formula	functional	remark	result
MnCl2 bilayer	ML-r2SCAN+rVV10	this method failed a lab check	work of separation 0.188 J/m²
Tl(0001)/Si3N4(0001) (α-silicon nitride structure) interface	ML-r2SCAN+rVV10 with HSE06 band edges	-	electron barrier 3.87 eV